Estimates, from a fitted model

Columns: ML-estimated highest phonon frequency [cm-1]; ML-estimated thermal conductivity [W/m·K]; ML-estimated Debye temperature Θ_D [kelvin]; ML-estimated polycrystalline shear modulus [GPa]; ML-estimated formation enthalpy [eV/at.]
Te$_{0.88}$Sn$_{0.12}$: 150 1.05 150 14.1 -0.09
Cd$_{0.91}$Mg$_{0.09}$CO$_3$: 1400 3.01 403 35.5 -1.62
BaZrP$_2$: 340 2.60 326 41.7 -1.36
LuBr3: 210 1.48 136 9.2 -2.12
Ru2PbO6: 680 5.2 307 39.7 -1.07
As$_3$Gd$_4$: 200 2.09 238 38.2 -1.45
K$_2$V$_2$FeO$_7$: 940 2.23 330 18.9 -2.28
CaIr$_{0.15}$Pt$_{0.85}$O$_3$: 660 5.7 384 65 -1.80